Properties predicted by machine learning for materials that may not exist (not simulated directly):

With ML-r²SCAN, quasi-harmonic to first order, we obtain for InRh8 [#139] a r²SCAN orientation-averaged coefficient of linear thermal expansion at 300 K of 9.5 ppm/K. With ML-r²SCAN+rVV10, quasi-harmonic to first order, we obtain for K6FeSi3As12Pd2 [#121] a r²SCAN orientation-averaged coefficient of linear thermal expansion at 300 K of 18.4 ppm/K. With ML-r²SCAN, quasi-harmonic to first order, we obtain for ZnLi4Si2 [#160] a r²SCAN orientation-averaged coefficient of linear thermal expansion at 300 K of 26.8 ppm/K. With ML-r²SCAN, quasi-harmonic to first order, we obtain for Mg6ScB7MoRh6 [#51] a r²SCAN orientation-averaged coefficient of linear thermal expansion at 300 K of 9.0 ppm/K.